formula; space group; system; theory; remark; result
RaCa(CO3)2; P21/m; O vacancy; ML-DD-RSH-CAM; further charges may be stable; transition level above valence band (0/-1) 7.6 eV
Rh2Mo4O15; P-1, No. 2; interchange of one Mo atom and one Rh atom, charge: 0; ML-r2SCAN meta-GGA; -; energy to exchange two nearby atoms 2.6 eV
Na2Ti12O25; P1, No. 1; -; ML-HSE06 hybrid DFT; without LO-TO splitting; highest zone-center phonon frequency 961 cm⁻¹
interface of potassium niobate with Ba0.5Sr0.5HfO3, pseudomorphic on KNbO3(001); -; -; an ML model of a dielectric-dependent hybrid with spin–orbit coupling; this method failed a lab check; electron barrier from the first layer into the second 2.7 eV
Ti3Ta5C4; P21; (021) surface; ML-RPBE; -; adsorption energy of CO by RPBE -3.0 eV
bilayer SnCl2; -; -; ML-r2SCAN+rVV10; this method failed a lab check; work of separation 0.25 J/m²
GaV2; I41/amd, No. 141; -; ML-r2SCAN meta-GGA; -; predicted band gap 0.0 eV
interface of SiGe (28.125% Ge) with ZnS0.6875Se0.0625Te0.25, pseudomorphic on Si0.75Ge0.25(001); -; -; ML-HSE06 with spin–orbit coupling; this method failed a lab check; electron barrier from the first layer into the second 0.3 eV